These calculated values have been blurred a little, so none is exact

{"formula": "wurtzite ZnO", "sg": "P63mc", "case": "F on O's site next to a vacancy of Zn", "xc": "approximate HSE06 hybrid DFT", "trap level Et − Ev (+/0) [eV]": 0.7}
{"formula": "monoclinic HfO2", "sg": "P21/c", "case": "pair made of substitutional Sr on the Hf site and substitutional Ta on the Hf site", "xc": "approximate HSE06 hybrid DFT", "trap level Et − Ev (-/2-) [eV]": 5.03}
{"formula": "alpha-GaN", "case": "pair made of substitutional Be on the Ga site and substitutional Mn on the Ga site", "xc": "approximate HSE06 hybrid DFT", "trap level Et − Ev (-/2-) [eV]": 1.31}
{"formula": "monoclinic ZrO2", "case": "pair made of substitutional Si on the Zr site and substitutional Sr on the Zr site", "xc": "approximate HSE06 hybrid DFT", "remark": "the host may rearrange around Si_Zr–Sr_Zr(0)", "trap level Et − Ev (0/2-) [eV]": 1.51}
{"formula": "diamond cubic Si", "sg": "Fd-3m", "case": "Au on Si's site next to interstitial Fe", "xc": "approximate HSE06 hybrid DFT", "remark": "at or just beyond a band edge in HSE06", "trap level Et − Ev (2+/+) [eV]": 0.13}
{"formula": "HfZrO4", "sg": "Pc", "case": "Ga on Hf's site next to La on Zr's site, an ordered alloy", "xc": "approximate HSE06 hybrid DFT", "remark": "some electrons of Ga_Hf–La_Zr(-4) may be the host's own; the host may rearrange around Ga_Hf–La_Zr(-4)", "trap level Et − Ev (2-/4-) [eV]": 5.84}
{"formula": "α-Al2O3", "sg": "R-3c", "case": "Ge on Al's site next to a vacancy of O", "xc": "approximate HSE06 hybrid DFT", "remark": "Ge_Al–v_O can rearrange into a lower defect", "trap level Et − Ev (+/0) [eV]": 5.22}
{"formula": "4H-SiC", "sg": "P63mc", "case": "C on Si's site next to interstitial O", "xc": "approximate HSE06 hybrid DFT", "remark": "C_Si–O_i(+3) can rearrange into a lower defect; the host may rearrange around C_Si–O_i(+3); C_Si–O_i(+1) can rearrange into a lower defect; C_Si–O_i can rearrange into a lower defect", "trap level Et − Ev (3+/+) [eV]": -0.35}
{"formula": "2H-WS2", "case": "pair made of substitutional C on the S site and substitutional Mo on the W site", "xc": "approximate HSE06 hybrid DFT", "trap level Et − Ev (-/2-) [eV]": 1.26}
{"formula": "hexagonal La2O3", "case": "pair made of interstitial O and interstitial O", "xc": "approximate HSE06 hybrid DFT", "trap level Et − Ev (0/2-) [eV]": 2.01}
{"formula": "cassiterite (SnO2)", "case": "pair made of substitutional Nb on the Sn site and a Sn vacancy", "xc": "approximate HSE06 hybrid DFT", "remark": "the host may rearrange around Nb_Sn–v_Sn(0); Nb_Sn–v_Sn can rearrange into a lower defect", "trap level Et − Ev (0/2-) [eV]": 2.43}
{"formula": "β-Si3N4", "sg": "P63/m", "case": "C on Si's site", "xc": "approximate HSE06 hybrid DFT", "remark": "C_Si(-4) can rearrange into a lower defect; some electrons of C_Si(-4) may be the host's own; C_Si(-4) may not be converged", "trap level Et − Ev (2-/4-) [eV]": 5.15}